Calculated results with some random noise added

Sr on Hf's site next to Y on Hf's site in monoclinic HfO2 (space group P21/c) was studied in approximate HSE (remark: the host may rearrange around Sr_Hf–Y_Hf(0); the host may rearrange around Sr_Hf(+1)), where its complex binding energy for Sr_Hf^{+1} + Y_Hf^{-1} ⇌ (Sr_Hf-Y_Hf)^{0} (positive means attraction) equals 0.22 eV.